Task: estimate the ML-BEEF-vdW, on RPBE's structures result for the (01$\bar{1}$2) face of Ho$_2$Th (R$\bar{3}$m).
Answer: H adsorption energy (BEEF-vdW) -0.79 eV

Q: What does ML-RPBE give for the (0001) surface of DyCrTeO6 (P-31c)?
A: The RPBE adsorption energy of Cl is -0.58 eV.

Task: estimate the ML-RPBE result for the (001) face of LiCu$_3$Ga$_2$ (P2$_1$2$_1$2$_1$).
Answer: E$_{ads}$ of CO (RPBE) -0.59 eV

Q: What does an ML model of the study of adsorption in HSE06+D4 (starting from r2SCAN+rVV10's structures) give for the (010) face of ordered Mg$_{0.5}$Hg$_{0.5}$O (Pna2$_1$)?
A: The E$_{ads}$(S) from HSE06+D4 is 0.55 eV.